Machine-learning estimates, not calculations

Q: What does surrogate r2SCAN+rVV10 give for P-3m1 Ta2C(10-10) on R-3c Cr2O3(10-11) (remark: this method failed a lab check: work of separation)?
A: The work of separation W_sep is 3.84 J/m^2.

Q: What does surrogate r2SCAN+rVV10 give for GaAs (110) on top of CsICl₂ (011̄2)?
A: The work of separation W_sep is 0.37 J/m^2.